Throughout this document, values are a machine-learned model's estimates of what the named functional would produce, not calculations or measurements. Some random noise has been added.

Based on ML-estimated r2SCAN, the relaxed separation energy per unit area for the Au(111)/Pd-ended delafossite-type PdCoO2(0001) junction incorporating a sheet density of 8.3e14 O atoms per cm² (remark: not checked against measurements) is estimated at about 0.32 J/m².
The binding energy (separated minus paired, all defects neutral) that ML-estimated HSE06 assigns to a defect pair in monoclinic ZrO2 with P on the Zr sublattice next to an extra Mo atom between lattice sites is about 3.14 eV.
If ML-estimated r2SCAN is used for La(111) in contact with B-ended CuAl2-type Ta2B(001) across an interface containing 5.2e14 O atoms per square centimetre (remark: not checked against measurements), the resulting relaxed work of separation (impurity left on the energetically preferred surface) is 2.0 J/m2.
The ML-estimated r2SCAN+rVV10 number for the interfacial work of separation of the CuAu(101)/TaN(110) (rock salt structure) interface with Cl impurities at 6.1e14 cm⁻² (remark: this method has passed no lab check, and failed one on pairs that react) is about 0.54 J/m².
Applied to substitutional Zn on the Si site at the interface between Os and Si(001) (remark: an idealized interface), ML-estimated r2SCAN gives the segregation energy (dopant energy at the best interface site minus that inside the semiconductor) as -1.48 eV.
ML-estimated HSE06 puts the interstitial detachment energy (cost of moving the added interstitial far from the cluster, all species neutral) for a vacancy whose nearest neighbours include four C in Si (Fd-3m) with vanadium at an interstitial site attached at about 3.05 eV.
The ML-estimated r2SCAN+rVV10 number for the relaxed separation energy per unit area of an interface holding C at an areal density of 14.3 nm^-2 between Ni(111) and N-ended TaN(11-21) (ε-TaN structure) (remark: this method has passed no lab check, and failed one on pairs that react) is 2.39 J/m².
Evaluating the association energy (energy released on pairing, with all species neutral) for the nearest-neighbour pair of substitutional B on the Si site and an extra S atom between lattice sites in SiGe with ML-estimated HSE06 gives 0.7 eV.
Going by ML-estimated r2SCAN+rVV10, the separation energy per unit area (after relaxation, impurity kept on the side that minimizes the energy) for the Au(111)/ζ-Fe2N-type W2C(111) boundary decorated with 1/4 ML of Cl (remark: this method has passed no lab check, and failed one on pairs that react) should be 1.34 J/m².
ML-estimated r2SCAN puts the segregation energy (final minus initial energy as the dopant leaves the semiconductor interior for the best interface site) for substitutional Mg on the Ge site at the buried interface of Sb-covered Ge(110) (remark: an idealized interface) at about -1.2 eV.
With the ML-estimated r2SCAN functional, the interface segregation energy (lowest-energy interface site minus semiconductor bulk site) for an interface between TaNi3 (relaxed from COD 1522612) and Si(001) containing one Nb atom in an interstitial position (remark: an idealized interface) works out to -2.9 eV.
Density functional theory with ML-estimated HSE06 puts the pairing energy (isolated neutral defects minus neutral pair, positive if bound) for SiGe with a single N atom replacing Si sitting right next to one Mn atom in place of a host Ge atom at about 2.3 eV.
In the ML-estimated r2SCAN+rVV10 description of the interface between Rh(111) and Al2O3(0001) (corundum structure) containing H at 11.5 atoms per nm² (remark: this method failed a lab check: a work of adhesion's change between two substrates), the relaxed work of separation (impurity left on the energetically preferred surface) is 0.8 J/m².
Note that the ML-estimated r2SCAN+rVV10 relaxed work of adhesion for Rh(111) on CaCO3(10-14) (calcite structure) with an amount of Mg equivalent to 2/3 ML trapped beneath the film (remark: this method failed a lab check: a work of adhesion's change between two substrates) is 0.46 J/m2.
The ML-estimated HSE06 prediction for the pair binding energy (neutral charge states, negative if unbound) of a single La atom replacing Zr adjacent to substitutional Cr on the Zr site in ZrSiO4 (I41/amd) is 0.92 eV.
